Estimates, from a fitted model

Columns: ML-estimated band gap [electron volts]; ML-estimated Debye temperature [K]
CdTe0.95Se0.05O3 | 3.7, 256
BeAs2Si (I-42d) | 1.7, 456
ZnLuKTe3 | 1.8, 157
CuIn0.1Ga0.9S1.88Se0.12 | 2.3, 334
AgCs2PS4 | 2.8, 150
ZnSe0.3S0.7 (F-43m) | 3.2, 317
Cs0.05Rb0.95Br (Fm-3m) | 7.0, 133
Sn2CdSe5 | 1.2, 177
CuBPbSe2.6O0.4 | 1.6, 180
In0.53Ga0.37Al0.1P | 2.0, 357
GeMgS3 | 3.0, 332
Na3WBrO4 | 4.8, 266
Zn0.15Hg0.85S | 1.2, 169
SrPrO3 | 4.1, 383
Ca2MgB2O6 | 7.4, 605
SrRb4Ge3Se9 | 2.2, 158
Y4(TeS)3 | 1.7, 241
Ga1.9Sn0.1O3 | 4.9, 543
Ca0.97Ba0.03GeO3 | 4.5, 675
EuNO4 | 3.3, 319
Sn2Bi2Te4Se (R-3m) | 0.34, 163
Al0.04In0.96P (F-43m) | 1.5, 305
ZnIn2Se2.68Te1.32 | 1.7, 194
CuNd2RbTe4 | 1.1, 175
MgTl2GeS4 (Pmn21) | 2.4, 182
Ca0.01Nd0.75Sc0.25CuO2 | 3.4, 330
Pb0.96Sn0.04S | 0.42, 194
V2Ta2SrSb2O14 | 2.5, 397
barium cuprate | 1.4, 326
PdYNaS4 | 1.5, 267
Al0.64In0.13B0.092Ga0.138N (P63mc) | 4.2, 727
Ag0.12Na0.88AsSe2 | 1.8, 188